- Ag(001)/B-ended NbB2(0001) stack: ML-r²SCAN+rVV10 (remark: this method failed a lab check) interfacial cleavage energy 2.4 J/m2
- Rh(111)/CaCO3(10−14) stack: ML-r²SCAN+rVV10 (remark: this method failed a lab check) interfacial cleavage energy 0.8 J/m2
- Fe(110)/tetragonal zirconia-structured ZrO2(101) stack: ML-r²SCAN+rVV10 (remark: this method failed a lab check) interfacial cleavage energy 1.7 J/m2
- Al(111)/VN(110) stack: ML-r²SCAN+rVV10 (remark: this method failed a lab check) interfacial cleavage energy 2.9 J/m2